Estimates from a network trained on simulations for possibly hypothetical materials.

ML-r²SCAN predicts that Ba1 Na1 O3 Tl1 (Pmmm, #47) has a compression modulus of 80 GPa. ML-r2SCAN+rVV10 with HSE06 band edges predicts that Pm-3m LaB6(111) on P63/mmc BN(0001) (remark: this method failed a lab check) has a φBn of 2.3 eV. an ML model of the study of adsorption in HSE06 (starting from r2SCAN's structures) predicts that the Al3 Pd2 Pt2 Sr1(100) surface (P21, #4) has a DFT-HSE06 adsorption energy of atomic hydrogen of -0.4 eV. ML-r2SCAN+rVV10 gives Ag4 Cs7 Rb1 Sb4 (Cmcm, #63) a compression modulus of 16 GPa. ML-r²SCAN gives the ordered YIn0.75Al0.25(110) surface (P4/mmm, #123) a surface energy of 1.0 J m⁻². ML-r²SCAN predicts that Ge8 Mo1 Si7 Sn16 (P-4, #81) has a directionally averaged lattice thermal conductivity κl at 300 K for a monoisotopic composition (Peierls–Boltzmann equation, r2SCAN) of 16 W/(m·K). ML-r²SCAN gives Mo1 Ni4 Ru1 (C2/m, #12) an E_f of 0.0 eV atom⁻¹. ML-r²SCAN predicts that the As12 Ga11 Tl1(01-11) surface (P3m1, #156) (from the bulk band edges) has an ionization potential of 4.9 eV.